Estimated by a model fitted to DFT

We ran ML-estimated r²SCAN+rVV10 on P6/mmm NbB2(10-11) on Fm-3m Li2Te(110) (remark: this method failed a lab check: work of separation) and found that its work of separation is 0.8 J/m2.

We ran ML-estimated r²SCAN+rVV10 on Ta(110) on Si-ended V3Si(111) (A15 structure) (remark: this method has passed no lab check, and failed one on pairs that react) and found that its work of separation is 4.7 J/m2.

When Pm-3m Ti3AlC(111) on Pm-3m LaPb3(100) is calculated with ML-estimated r²SCAN+rVV10, the work of separation is 2.3 J/m2.

We ran ML-estimated r²SCAN+rVV10 on a B2 TiRe(110)/tetragonal Cu2HgSiTe4(110) stack (remark: this method failed a lab check: work of separation) and found that its work of separation is 2.4 J/m2.

We ran ML-estimated r²SCAN+rVV10 on Sr(001) on MoN(10−11) (δ-MoN structure) (remark: this method has passed no lab check, and failed one on pairs that react) and found that its work of separation is 1.9 J/m2.

When an orthorhombic BaNb2O6(010)/cubic GaSb(110) stack is calculated with ML-estimated r²SCAN+rVV10, the work of separation is 0.7 J/m2.

When an orthorhombic Ti6Ge5(010)/orthorhombic YGe3(010) stack is calculated with ML-estimated r²SCAN+rVV10, the work of separation is 2.5 J/m2.

We ran ML-estimated r²SCAN+rVV10 on Fm-3m Au(110) on I41/a HfGeO4(001) (remark: this method failed a lab check: work of separation) and found that its work of separation is 0.7 J/m2.

We ran ML-estimated r²SCAN+rVV10 on an orthorhombic Nb2B3(010)/hexagonal Mg(0001) stack and found that its work of separation is 2.7 J/m2.

We ran ML-estimated r²SCAN+rVV10 on a γ′-Cu3Al(100)/orthorhombic Ni3B(010) stack and found that its work of separation is 4.3 J/m2.

We ran ML-estimated r²SCAN+rVV10 on Pm-3m TmIn3(110) on P3121 BeF2(10-11) (remark: this method failed a lab check: work of separation) and found that its work of separation is 1 J/m2.

We ran ML-estimated r²SCAN+rVV10 on a fcc Cu(110)/trigonal Ti6O(0001) stack and found that its work of separation is 4.1 J/m2.

We ran ML-estimated r²SCAN+rVV10 on P-6m2 TaN(10-11) on P63/mmc Dy(10-11) and found that its work of separation is 3.4 J/m2.

When a triclinic HfZrO4(001) [baddeleyite (001)]/cubic Cs2PtCl6(100) stack is calculated with ML-estimated r²SCAN+rVV10, the work of separation is 0.3 J/m2.

When a fcc Pt(100)/cubic BaSnO3(110) stack is calculated with ML-estimated r²SCAN+rVV10 (remark: this method failed a lab check: work of separation), the work of separation is 1.9 J/m2.

When a trigonal GaAsO4(0001)/hexagonal WSe2(0001) stack is calculated with ML-estimated r²SCAN+rVV10, the work of separation is 0.4 J/m2.